At the ML-r²SCAN level, a film of VCoSi on InP(001) shows a γ<sub>int</sub> of 1.29 J/m^2.